# Properties predicted by machine learning for known or invented materials (not simulated directly)

ML-r2SCAN+rVV10 run on trigonal Ti₆O(0001)/monoclinic V₂O₅(001) (remark: this method failed a lab check) finished: interface separation energy = 5.16 J/m2